* GaRu(BO3)2 (space group R-3), at 300 K: ML-r2SCAN+U lattice thermal conductivity (c) 19.6 W/(m K)